Neural-network predictions for possibly hypothetical materials (not first-principles results).

[ML-r2SCAN] ZrPt4 (Pnma), Pt_Zr–Zr_Pt double antisite, charge: 0: energy cost of swapping two nearby atoms = 2.41 eV
[ML-r2SCAN] HgNi8O6 (P-6m2): shear modulus = 53 GPa
[ML-r2SCAN+D3] amorphous Ge22Si13Se65 (remark: a learned potential made the glass): formation energy per atom (ΔEf) = -0.26 eV/atom
[ML-r2SCAN+rVV10] monolayer PbI2 on NiAl(110): work of separation without relaxation = 0.23 J/m^2
[ML-r2SCAN] (210)-oriented ZrCu surface (Pnma): WF = 3.97 eV
[ML-r2SCAN] (110)-oriented Zn3WN4 surface (P-43m): surface energy σ = 1.62 J/m^2
[ML-r2SCAN+rVV10] Sb(0001) on Ti-ended Ti5Si3(0001) (Mn5Si3 structure) (remark: this method failed a lab check): interface separation energy = 1.94 J/m^2
[ML-r2SCAN] ZrMnSb2 (P-3m1): bulk modulus K = 72 GPa
[ML-HSE06] LiMgHfNbO6 (R3): estimated electronic band gap = 5.62 eV
[ML-r2SCAN+U] MoGeNbO6 (P-3), at a temperature of 300 K: κL (isotopically pure) = 13.5 W/mK
[ML-r2SCAN] Co2TiAl (Fm-3m): electron-phonon resistivity at 300 K = 9.9 μΩ cm
[ML-r2SCAN+rVV10] Mg27Te16O7S4 (F-43m): bulk modulus K = 51.3 GPa
[ML-r2SCAN+rVV10 with HSE06 band edges] sodium(110) coating on antifluorite-type lithium oxide (110): Schottky barrier height for electrons = 2.68 eV
[ML-r2SCAN+rVV10] film of rhombohedral RbLuO2(10-14) on tetragonal rubidium tetrafluoroaluminate (001) (remark: this method failed a lab check): work of separation per unit area = 0.36 J/m^2
[ML-r2SCAN+rVV10 with HSE06 band edges] P-3m1 Co2AlSi2(0001) on Pm-3m BaSnO3(100) (remark: this method failed a lab check): Schottky barrier height for electrons = -0.52 eV
[ML-r2SCAN] (2-1-11)-oriented GeSiTe3 surface (P-31m): WF = 4.91 eV
[ML-r2SCAN] NbCoRuAl (Fm-3m): estimated electronic band gap = 0.00 eV
[ML-r2SCAN] amorphous SiO2/HfO2 with an oxide layer of 75% Sr and 25% Ra (remark: a learned potential made the glass; this method failed a lab check; the HfO2 is largely crystalline): Vth change = -1.192 V
[ML-HSE06] amorphous Si84Al16 oxide (remark: a learned potential made the glass): estimated E_gap (incl. tail states) = 6.16 eV
[ML-r2SCAN+U] K2Fe(SeO4)2·6H2O (P21/c), (010) surface, from the bulk band edges: E_vac − E_VBM = 4.92 eV
[an ML model of a learned potential] melt-quenched amorphous Si–Sc–Ti–O (18 at.% Si, 11.6 at.% Sc, 5.6 at.% Ti and 64.7 at.% O): ρ = 2.88 g/cm³
[ML-r2SCAN+rVV10] lead(001) coating on Ti-terminated Mn5Si3-type pentatitanium trisilicide (0001) (remark: this method failed a lab check): interface separation energy = 1.85 J/m^2
[ML-r2SCAN] (110)-oriented Co3NiSi4 surface (P1): surface energy σ = 1.97 J/m^2
[ML-r2SCAN] (201)-oriented La3Sn2Bi surface (Cmme): surface energy σ = 0.73 J/m^2
[ML-r2SCAN on a learned potential's paths] Y8C3O (R-3m), O diffusion via vacancies, path: the easiest: migration barrier = 2.75 eV
[ML-DD-RSH-CAM] BeSnAsP (I2_12_12_1), Li atom occupying a Be lattice site (remark: further charges may be stable): (0/−) level relative to the valence band maximum = 0.01 eV
[ML-HSE06] amorphous Ga13As5Te49Se33 (remark: a learned potential made the glass): estimated electronic gap not counting tail states = 1.39 eV
[ML-r2SCAN] a-Zr7Nb3 (remark: a learned potential made the glass): ρ = 7.01 g/cm³
[ML-r2SCAN+rVV10 with HSE06 band edges] monolayer WSi2N4 on Au(100) (remark: this method failed a lab check): Schottky barrier height for electrons = 1.48 eV
[ML-r2SCAN] ErB2Pt2Au (Pmm2) (remark: 4f levels left out): estimated electronic band gap = 0.00 eV
[ML-r2SCAN+rVV10] HfTe2 (hafnium ditelluride) (C2/m), (20-1) surface: WF = 4.93 eV
[ML-r2SCAN+rVV10] magnesium(0001) contact to monolayer tin monosulfide: work of separation without relaxation = 0.54 J/m^2